Machine-learning estimates (not simulated directly).

1. orthorhombic Fe3AlSc2Ge9B3 (No. 55): ML-DFT-r2SCAN spin polarisation of the current 8 %
2. hexagonal Hf2AgNiSr2 (No. 187): ML-DFT-r2SCAN spin polarisation of the current -4 %
3. orthorhombic IrMg5Si2 (No. 55): ML-DFT-r2SCAN spin polarisation of the current 13 %
4. monoclinic GaCuGeP3 (No. 3): ML-r2SCAN+rVV10 spin polarisation of the current 4 %
5. V3Ni3Pt9Rh7 (P3m1): ML-DFT-r2SCAN spin polarisation of the current -2 %
6. Ni3Zn (P63/mmc): ML-DFT-r2SCAN spin polarisation of the current 48 %
7. Ni7Rh5 (Pmmm): ML-DFT-r2SCAN spin polarisation of the current 17 %
8. VIr3Pt (Cm): ML-DFT-r2SCAN spin polarisation of the current 4 %
9. orthorhombic PaNpTe4 (No. 25): ML-r2SCAN+rVV10 spin polarisation of the current -9 %
10. tetragonal Cr2CeC2 (No. 139): ML-DFT-r2SCAN spin polarisation of the current -15 %
11. Fe4Co3Ni3 (P4/mmm): ML-DFT-r2SCAN spin polarisation of the current 69 %
12. monoclinic Sc12In2Fe7SiNi (No. 12): ML-DFT-r2SCAN spin polarisation of the current 46 %
13. rhombohedral Ni3AlMg3S8 (No. 166): ML-r2SCAN+rVV10 spin polarisation of the current 98 %
14. rhombohedral MoHS (No. 160): ML-DFT-r2SCAN spin polarisation of the current -1 %
15. monoclinic FeC2S2 (No. 12): ML-r2SCAN+rVV10 spin polarisation of the current -32 %
16. rhombohedral Cu3CrW2 (No. 166): ML-DFT-r2SCAN spin polarisation of the current -1 %
17. LaMnNaGe2 (I-4m2): ML-DFT-r2SCAN spin polarisation of the current 34 %
18. trigonal Mn2LiRb3F9 (No. 164): ML-DFT-r2SCAN spin polarisation of the current 100 %
19. tetragonal Pu3TiFe2Ge6Ir3 (No. 123): ML-DFT-r2SCAN spin polarisation of the current -25 %
20. rhombohedral Fe5Cd11Mg3Ba (No. 166): ML-DFT-r2SCAN spin polarisation of the current 48 %
21. Ni2PtZn (Pmm2): ML-DFT-r2SCAN spin polarisation of the current 47 %
22. PrCu2Sn2 (I4/mmm): ML-r2SCAN+rVV10 (remark: 4f moments left out) spin polarisation of the current 14 %
23. orthorhombic Ni5VSi2 (No. 55): ML-DFT-r2SCAN spin polarisation of the current 2 %
24. monoclinic In2Pd6Fe (No. 12): ML-DFT-r2SCAN spin polarisation of the current 48 %
25. TmCrGe (P-6m2): ML-DFT-r2SCAN (remark: 4f moments left out) spin polarisation of the current 7 %
26. orthorhombic IrCo2Mo (No. 40): ML-DFT-r2SCAN spin polarisation of the current -7 %
27. tetragonal Au4FeCo8B2 (No. 121): ML-DFT-r2SCAN spin polarisation of the current 70 %
28. tetragonal NiMnLaAs2 (No. 129): ML-DFT-r2SCAN spin polarisation of the current 21 %
29. tetragonal NiSi9Pt2 (No. 123): ML-DFT-r2SCAN spin polarisation of the current 8 %
30. triclinic RuAlP (No. 2): ML-DFT-r2SCAN spin polarisation of the current 10 %
31. trigonal Fe2CaSb2 (No. 164): ML-r2SCAN+rVV10 spin polarisation of the current 35 %
32. V5Mn4Rh (P4/mmm): ML-DFT-r2SCAN spin polarisation of the current 9 %